Formula  Space group  Functional  Absorption of a small sphere in water (400 to 700 nm) [μm²/μm³]
AlMgY2  P4/mmm  ML-r2SCAN  16.0
Nb3MoB4  Pmm2  ML-r2SCAN  13.0
AuIr10Mn  P-3c1  ML-r2SCAN  8.34
Bi2GaNi7As2  I4/mmm  ML-r2SCAN  17.0
CaCu3S4  Pmn2_1  ML-r2SCAN  14.9
Cs4Rh2Y3  C2/m  ML-r2SCAN  23.4
GaZnYCa  F-43m  ML-r2SCAN  15.3
PbIrO4  P2/m  ML-r²SCAN+U  14.5
Al3PdCa  Pnma  ML-r2SCAN  15.9
Cr2CeSi2N  P4/mmm  ML-r2SCAN  14.4
PdIr2Y6  P-3m1  ML-r2SCAN  20.1
BaGe2Ag6  P6/mmm  ML-r2SCAN  19.8